Machine-learning estimates, not calculations

We ran ML-estimated r²SCAN+rVV10 on monoclinic SrAl4O7 (001) with a cubic ScPtSb (110) overlayer and found that its work of separation is 1.73 J/m².
We ran ML-estimated r²SCAN+rVV10 on P63/mmc Ti2InN(0001) on P63mc CuI(10-10) (remark: this method failed a lab check: work of separation) and found that its work of separation is 2.15 J/m².
We ran ML-estimated r²SCAN+rVV10 on cubic AcH2 (111) with a hexagonal Hf (10-10) overlayer and found that its work of separation is 1.96 J/m².
When tetragonal TeO2 (110) with an orthorhombic AgCuS (001) overlayer is calculated with ML-estimated r²SCAN+rVV10, the work of separation is 0.83 J/m².
We ran ML-estimated r²SCAN+rVV10 on P42/mnm MoO2(100) on Cmcm Ta3N5(110) (remark: this method failed a lab check: work of separation) and found that its work of separation is 1.26 J/m².
We ran ML-estimated r²SCAN+rVV10 on P6/mmm TaB2(0001) on P63/m Nb3S4(10-10) and found that its work of separation is 2.52 J/m².
When Fd-3m NdPt2(110) on Pnma LaScO3(100) is calculated with ML-estimated r²SCAN+rVV10 (remark: this method failed a lab check: work of separation), the work of separation is 1.75 J/m².
We ran ML-estimated r²SCAN+rVV10 on the V (110)–BeAl2O4 (100) interface (remark: this method failed a lab check: a work of adhesion's change between two substrates) and found that its work of separation is 2.1 J/m².
When fcc Rh (100) with a cubic SrHg (110) overlayer is calculated with ML-estimated r²SCAN+rVV10, the work of separation is 3.04 J/m².
We ran ML-estimated r²SCAN+rVV10 on cubic ZrRu (110) with a cubic Yb (110) overlayer and found that its work of separation is 2.21 J/m².
We ran ML-estimated r²SCAN+rVV10 on hexagonal TaB2 (10-11) with a tetragonal FePt (101) overlayer and found that its work of separation is 3.36 J/m².
When Fm-3m HfO2(111) on Fm-3m CaSe(100) is calculated with ML-estimated r²SCAN+rVV10, the work of separation is 0.64 J/m².